Machine-learning estimates, not calculations

The cobalt-chlorine pair (Co_C–Cl_C) in 4H-SiC (space group P63mc) was studied in ML-HSE, where its pairing energy ((Cl_C–Co_C)^+4 from Cl_C^+3 + Co_C^+1, positive if bound) equals -0.76 eV.
Within surrogate HSE, the vacancy-boron pair (V_Ga–B_Ga) in monoclinic InGaZnO4 (indium gallium zinc oxide) (space group P2/m) (ordered alloy) is found to have a pairing energy (neutral defects, positive if bound) of 0.5 eV.
The titanium-carbon pair (Ti_In–C_In) in InP (indium phosphide) was studied in estimated HSE, where its pairing energy (neutral defects, positive if bound) equals 0.34 eV.
The zirconium-molybdenum pair (Zr_Al–Mo_Al) in AlAs (aluminum arsenide) was studied in surrogate HSE, where its pairing energy (n-type limit, E_F = E_c, positive if bound) equals 0.45 eV.
Within ML-HSE, the germanium-boron pair (Ge_i–B_Ge) in Ge is found to have a pairing energy (neutral defects, positive if bound) of 1.11 eV.
Within surrogate HSE, the gallium-aluminum pair (Ga_Si–Al_Si) in Si is found to have a pairing energy (neutral defects, positive if bound) of 0.6 eV.
Within surrogate HSE, Ba on Hf's site next to interstitial O in monoclinic HfO2 (space group P21/c) is found to have a pairing energy ((Ba_Hf–O_i)^-4 from Ba_Hf^-2 + O_i^-2, positive if bound) of 0.04 eV.
Within estimated HSE, the tantalum-hafnium pair (Ta_Al–Hf_Al) in theta-Al2O3 is found to have a pairing energy (p-type limit, E_F = E_v, positive if bound) of -0.89 eV.